Surrogate-model predictions for materials that may not exist

According to ML-r²SCAN, the (011̄5) surface of Ho₂Th₂UO₁₀ [R3̄m, #166] (remark: 4f levels left out) has an ionization energy of 6.22 eV.
At the ML-r²SCAN level, amorphous Si32Bi23Se45 (remark: a learned potential made the glass) shows a static dielectric constant of 12.1.
At the ML-r²SCAN level, Bi in dilute solid solution in copper [Fm3̄m, #225] shows a heat of solution from its element of 1.93 eV.
According to ML-r²SCAN, a-SiSrTaOxNy (Si:Sr:Ta = 67:19:14, O:N = 65:35) (remark: a learned potential made the glass) has a formation energy of -2.28 eV/atom.
According to ML-r2SCAN+rVV10, Pb₃SnTe₄ [C2, #5] has a mean electron effective mass of 0.203 m_e.
At the ML-HSE06 level, YBe₄Zn₃Cu₃O₁₃ [P2₁, #4] shows an estimated band gap of 2.07 eV.
According to ML-PBE0, dicalcium silicate [Pnma, #62] has an electronic permittivity of 2.68.
According to ML-r2SCAN+rVV10, RbMnI₃ [Pm3̄m, #221] has a mean electron effective mass of 0.64 m_e.
According to ML-r²SCAN, Zr-doped Ag at 600 K has a free energy of segregation to grain boundaries of -0.14 eV.
At the ML-r²SCAN level, Mg2NiAl [P4/mmm] shows a plasma frequency of 6.69 eV.
At the ML-r²SCAN level, HfNi on a-SiO₂ (remark: a learned potential made the glass; this method failed a lab check) shows an effective work function of 3.79 eV.
According to ML-HSE06, LiSn(NH2)3 [P63/m] has an estimated band gap of 3.62 eV.
At the ML-r²SCAN level, SrLaAlRh₄Au₃ [F4̄3m, #216] shows a bulk modulus of 131 GPa.
At the ML-r2SCAN with hybrid band edges level, amorphous Sc0.9Nb0.1O1.6 on 4H-SiC (remark: a learned potential made the glass; this method failed a lab check) shows an electron barrier of 0.26 eV.
At the ML-r²SCAN level, layered perovskite calcium pyroniobate [P2₁, #4] shows a hole mass of 6.2 m_e.
According to ML-r2SCAN+D4, Y3N2 [R-3m] has a shear modulus of 48.4 GPa.